Predictions of a model fitted to DFT for materials that may not exist.

Ti2N(110) (P4_2/mnm)/WSe2(0001) (P6_3/mmc); ML-r²SCAN+rVV10; shortest interatomic distance across the interface 2.54 Å
ZrO2(101) (P4_2/nmc)/ScAl3(111) (Pm-3m); ML-r²SCAN+rVV10; shortest interatomic distance across the interface 1.88 Å
ScTaO4(110) (P2/c)/La2Zr2O7(110) (Fd-3m); ML-r²SCAN+rVV10; shortest interatomic distance across the interface 1.98 Å
Pt2B(0001) (P6_3/mmc)/Hf3Si2(100) (P4/mbm); ML-r²SCAN+rVV10; shortest interatomic distance across the interface 2.40 Å